Note: every value here is a machine-learned estimate of the named method's result; none was calculated or measured. Some random noise has been added.

Next is Au at the Si position next to In at the Ge position in zinc-blende Si0.5Ge0.5 (#216, modeled as an ordered alloy), where ML-predicted hybrid DFT (HSE06) puts the binding energy (neutral pair from neutral constituents, positive means attraction) at about 1.0 eV.
For the interface between TiN(001) and PtSi(111) containing 4.5 atoms of B per square nanometre (remark: this method has passed no lab check, and failed one on pairs that react), the relaxed adhesion energy (work per area to split the interface, minimized over which surface keeps the impurity) expected from ML-predicted r2SCAN+rVV10 is 2.12 J/m².
The ML-predicted DFT (r2SCAN) functional places the segregation energy per dopant atom for the Al_i defect in the interfacial region of a-SiO1.22N0.52/Si(100) (remark: an idealized interface; a learned potential made the glass) at -1.67 eV.
The value we adopt for the ML-predicted hybrid DFT (HSE06) cluster binding energy (isolated neutral vacancy and dopants minus the neutral cluster) of a single SBe2V defect in Ge is 3.8 eV.
With ML-predicted DFT (r2SCAN), the segregation energy per dopant atom for Sb at a site normally held by Si where Cu (fcc) meets Si(110) (remark: an idealized interface) is about -0.3 eV.
